Estimates, from a fitted model

For each compound: ML-estimated energy gap [electronvolts]; ML-estimated energy of formation [eV per atom]; ML-estimated highest optical phonon frequency [cm⁻¹]
CaTi₀.₉₆V₀.₀₄O₃: 3.06 -3.43 779
BaCs₄Se₃: 3.39 -1.57 121
Hf₀.₈Sn₀.₂S₂: 1.72 -1.51 355
CaMg₁.₆₇Zn₀.₃₃N₂: 2.89 -0.94 622
Cu₂Zn₀.₂₉Cd₀.₇₁SnS₄: 1.38 -0.54 355
Er₀.₉₉Mn₁.₀₁O₃: 1.30 -3.04 651
Sr5SiCl6O4: 5.85 -3.05 753
BiTi₂RbO₆: 3.26 -2.63 810
ZnTeS₄: 2.02 -0.31 405
Rb₆TePt₂Br₁₄: 1.76 -1.24 226
In₂SrBa₂As₄: 0.74 -0.96 217
BaY₁.₉In₀.₁Se₄: 2.19 -2.19 225
In₂Tl₂MnTe₂S₃: 1.36 -0.58 298
Al₀.₆₂In₀.₃₈P: 2.34 -0.58 443
RbSbS₂O₈: 4.62 -1.67 1198
SnZnSrTe₄: 0.89 -0.77 212